Estimates, from a fitted model

Columns: ML-estimated fundamental band gap [electronvolts]; ML-estimated melting point [K]
Hg2Cu2Cd2S5 1.27 1128
MnZn(SiN2)2 [Pna2_1] 3.73 1837
Co2(OH)3Cl 3.52 940
Zn0.53Be0.47Se [F-43m] 3.74 1635
TlVSe2 0.39 1210
TlPPbSe0.2S3.8 2.19 882
Sr8.007Si0.1634Ge1.8796Bi7.949Se24 0.74 1205
Sb17V5Pb5O43 2.30 1136
Zn1.02Cu2.1Si0.14Sn0.06Ge0.77Se4 1.42 1140
CrBi2Cl2O11 2.95 694
SnSe0.95I0.05 [Pnma] 0.92 1018
SiS1.8Te0.2 3.00 994
Ca2MgAs2 1.74 1597
Sn0.25Ge0.75Se 0.99 807
Ga2.32Ag0.5O1.68 1.67 1132
KAu1.5Ag1.5Se2 1.32 858
FeSb1.9As0.1O4 1.93 1065
CaY2Se4 2.38 1790
Ce2RbCuSe4 1.55 1491
GdErO3 5.77 2508
InSI 2.64 939
As8Cs2Se3 1.45 746
KIn3P2S10 2.90 1048
SnTe0.8S0.2 0.32 966
GaHg2HO4 2.76 901
Li0.1Na0.9ZnN 1.57 1214
Ba3V2(SO4)4 2.58 1226
Rb2HgSe2 2.63 897
Ba2VNbO6 1.32 2391
Sc4Al2O9 6.25 2441
SrIr3.98Co0.02Ga2Si4 0.39 1809
Hg0.7Fe0.3S 1.37 979